* Ba5HfN4F2 in Amm2: ML-DFT (r2SCAN) hole effective mass m$_{p}$* 1.32 m0
* Rb$_{2}$Te$_{8}$Zn$_{7}$ in P$\bar{4}$m2, no. 115: ML-r2SCAN+rVV10 formation energy -0.65 eV/atom
* yttrium(III) oxide (Y$_{2}$O$_{3}$) in R$\bar{3}$m, no. 166, Y-on-O antisite defect (Y$_\text{O}$): ML-hybrid DFT (HSE06) (remark: further charges may be stable) (−/0) CTL above the VBM 4.58 eV
* Mg(10$\bar{1}$0)–monolayer GaTe interface: ML-r2SCAN+rVV10 rigid work of separation 0.32 J m⁻²
* Ga$_{3}$SnY$_{2}$ in Pmm2, no. 25: ML-DFT (r2SCAN) formation energy -0.68 eV/atom
* interface of In$_{0.3125}$Ga$_{0.6875}$As$_{0.25}$Sb$_{0.75}$ with AlSb on a (001) In$_{0.875}$Al$_{0.125}$As substrate: ML-HSE06+SOC (remark: this method failed a lab check) valence-band offset (In$_{0.3125}$Ga$_{0.6875}$As$_{0.25}$Sb$_{0.75}$ minus AlSb) 0.36 eV
* InAs0.9375Sb0.0625/Zn0.8125Mg0.1875Se on Zn0.52Cd0.48Se(001): ML-HSE06+SOC (remark: this method failed a lab check) valence-band offset (InAs$_{0.9375}$Sb$_{0.0625}$ minus Zn$_{0.8125}$Mg$_{0.1875}$Se) 1.21 eV
* BiFMoO$_{4}$ in C2/m, no. 12: ML-hybrid DFT (HSE06) optical permittivity ε$_{opt}$ 3.45
* Ba$_{2}$In$_{2}$Zn(100) slab in C2/m, no. 12: ML-RPBE hydrogen adsorption energy calculated with the RPBE functional -0.16 eV
* Li$_{2}$(H$_{2}$SO$_{3}$)(SO$_{4}$)·H$_{2}$O in Cmc2$_{1}$, no. 36: ML-hybrid DFT (HSE06) optical permittivity ε$_{opt}$ 2.25
* InP$_{4}$Sc$_{2}$Si$_{3}$ in P$\bar{4}$m2, no. 115: ML-DFT (r2SCAN) rigidity modulus 39.0 GPa
* I$\bar{4}$2d SiO$_{2}$(001)/Ia$\bar{3}$ Lu$_{2}$O$_{3}$(100) heterointerface: ML-r2SCAN+rVV10 with HSE06 band edges valence-band offset (SiO$_{2}$ minus Lu$_{2}$O$_{3}$) -1.76 eV